Predictions of a model fitted to DFT for real and hypothetical materials (not first-principles results)

Crystal, Theory, Remark, Work of separation [J/m²]
I41/amd In2S3(001) on Fd-3m HfW2(110), ML-r²SCAN+rVV10, this method failed a lab check, 3.32
film of I41md NbAs(101) on P63mc ZnO(11-20), ML-r²SCAN+rVV10, this method failed a lab check, 1.72
"P63mc AlN(10-10) on P63/mmc MoS2(0001), fit 2", ML-r²SCAN+rVV10, this method failed a lab check, 0.50
film of Cmce BaSiN2(010) on Fm-3m TiC(100), ML-r²SCAN+rVV10, this method failed a lab check, 0.61